formula & space group & case & theory & defect formation energy [eV] \\
\hline
Ce$_3$Cu$_4$GaSe$_6$Te$_2$ & I-42d, #122 & neutral Cu vacancy, μ_Cu at the Cu-rich limit & ML-r2SCAN meta-GGA & -0.16 \\
Pd$_7$Sn$_4$ & P3$_1$21, #152 & neutral Sn vacancy, μ_Sn at the Sn-rich limit & ML-r2SCAN meta-GGA & 1.84 \\
AsLi$_8$Nb$_7$O$_{24}$ & R3, #146 & neutral Nb vacancy, μ_Nb at the Nb-rich limit & ML-r2SCAN meta-GGA & 13.99 \\
Mg$_2$P$_2$Zn & I-42d, #122 & neutral P vacancy, μ_P at the P-rich limit & ML-r2SCAN meta-GGA & 3.38 \\
AgAlLa$_2$Te$_5$ & C2/m, #12 & neutral Te vacancy, μ_Te at the Te-rich limit & ML-HSE06 hybrid DFT & 2.01 \\
BiIn$_2$S$_4$ & Imma, #74 & neutral Bi vacancy, μ_Bi at the Bi-rich limit & ML-r2SCAN+rVV10 & -0.77 \\
CrPd4Ag & Pmmm & neutral Cr vacancy, Cr-rich & ML-r2SCAN meta-GGA & 1.61 \\
FePt$_3$Ti$_2$ & Ccc2, #37 & neutral Pt vacancy, μ_Pt at the Pt-rich limit & ML-r2SCAN meta-GGA & 2.55 \\
As$_2$Ba$_3$Cu$_2$GeO$_{12}$ & P3, #143 & neutral As vacancy, μ_As at the As-rich limit & ML-r2SCAN meta-GGA & 7.52 \\
Tl2Pt3SnS6 & P-3m1 & neutral Tl vacancy, Tl-rich & ML-r2SCAN meta-GGA & 1.58 \\
Nb9VO25 & I-4 & neutral O vacancy, O-rich & ML-r2SCAN meta-GGA & 3.83 \\
Y3ZrRh8 & R3m & neutral Y vacancy, Y-rich & ML-r2SCAN meta-GGA & 3.24 \\
SnHfO4 & P2/c & neutral O vacancy, O-rich & ML-r2SCAN meta-GGA & 4.72 \\
dizirconium silicide & I4/mcm, #140 & neutral Si vacancy, μ_Si at the Si-rich limit & ML-r2SCAN meta-GGA & 3.76 \\
KPdRa$_3$RbSe$_{11}$ & Fmmm, #69 & neutral Rb vacancy, μ_Rb at the Rb-rich limit & ML-r2SCAN meta-GGA & 3.70 \\
Al$_3$Mg$_9$Pt$_4$Rh$_4$V & P4/mmm, #123 & neutral vanadium vacancy, μ_V at the V-rich limit & ML-r2SCAN meta-GGA & 0.63 \\
In$_2$O$_5$Ta$_2$ & Cmcm, #63 & neutral Ta vacancy, μ_Ta at the Ta-rich limit & ML-r2SCAN meta-GGA & 5.12 \\
MgNa$_6$O$_4$ & P6$_3$mc, #186 & neutral O vacancy, μ_O at the O-rich limit & ML-r2SCAN+rVV10 & 5.58 \\
Ba$_3$CaO$_4$ & Pm-3m, #221 & neutral O vacancy, μ_O at the O-rich limit & ML-r2SCAN+U & 5.89 \\
Ba$_2$CuMoO$_6$ & Fm-3m, #225 & neutral Cu vacancy, μ_Cu at the Cu-rich limit & ML-r2SCAN+U & 2.58 \\
trigonal SbSiTe3 & P-31m & V_{Te} (q = 0), Te-rich limit & ML-HSE06+D3 & 1.72 \\
Hg$_{10}$Na$_3$Se$_6$Te$_2$ & P3m1, #156 & neutral Se vacancy, μ_Se at the Se-rich limit & ML-r2SCAN+rVV10 & 1.31 \\
TiCu8GePt5 & I4mm & neutral Ge vacancy, Ge-rich & ML-r2SCAN meta-GGA & 1.21 \\
Ba$_3$O$_7$Pb$_2$ & I4/mmm, #139 & neutral Pb vacancy, μ_Pb at the Pb-rich limit & ML-r2SCAN meta-GGA & 6.65 \\